Estimates for ideal, clean interfaces

Within ML-estimated r2SCAN+rVV10, Sc(0001)/GaN(11−20) (wurtzite structure) (remark: this method failed its lab check) is found to have a work of separation (WoS) of 3.44 J/m2.